Neural-network predictions (not first-principles results).

| compound | space group | method | bulk modulus [GPa] |
|---|---|---|---|
| Na$_5$Te | Pmmn, no. 59 | ML-r2SCAN | 10.3 |
| Sr7Al6Si7As8P12 | P-1 | ML-r²SCAN+rVV10 | 61 |